Surrogate-model predictions for possibly hypothetical materials (not simulated directly)

tetragonal Cu$_{8}$Ni (I4/mmm, #139); ML-DFT (r2SCAN); unscreened free-electron (Drude) plasma energy: 6.83 eV
rhombohedral Au$_{3}$Pd$_{3}$Sc (R$\bar{3}$, #148); ML-DFT (r2SCAN); R(650 nm): 55.0 %
Zr5Cu3 (P4/mmm); ML-DFT (r2SCAN); solar-weighted absorptance of an optically thick sample: 38.8 %
Sr3TbInO6 (R-3c); ML-DFT (r2SCAN); stiffness coefficient c$_{13}$: 55 GPa
tetragonal Al$_{2}$Y$_{4}$N (I4$_{1}$/amd, #141); ML-DFT (r2SCAN); D(E$_{F}$): 0.451 per eV per atom
tetragonal Rh$_{3}$CuY$_{2}$P$_{4}$ (P$\bar{4}$m2, #115), neutral phosphorus-site vacancy (VP), P-rich; ML-DFT (r2SCAN); Δμ$_{tot}$: 0.00 Bohr magnetons
monoclinic Au$_{4}$MnPd (C2/m, #12); ML-DFT (r2SCAN); stiffness coefficient c$_{66}$: 50.1 GPa
tetragonal ordered Mg$_{0.5}$Zn$_{0.5}$Te (P$\bar{4}$m2, #115), tellurium-site bismuth (BiTe); ML-r2SCAN+rVV10, against HSE06's band edges; depth ΔE of the deepest defect level from the closer of E$_{c}$ and E$_{v}$: 1.08 eV
monoclinic SmLiP$_{4}$O$_{12}$ (C2/c, #15), at 300 K; ML-DFT (r2SCAN); median v$_{g}$ (heat carriers): 2.89 km s⁻¹
hexagonal GaPtMg (P$\bar{6}$2m, #189); ML-DFT (r2SCAN); width of the largest phonon bandgap: 17 cm⁻¹
tetragonal Ba$_{5}$Ge$_{5}$Se$_{2}$S$_{3}$O$_{30}$ (I$\bar{4}$m2, #119); ML-DFT (r2SCAN); F$_{vib}$ including zero-point energy at 50 K: 78.6 meV atom⁻¹
orthorhombic ScCuSrS$_{3}$ (Cmcm, #63); ML-DFT (r2SCAN); ionic contribution to the dielectric constant: 10.9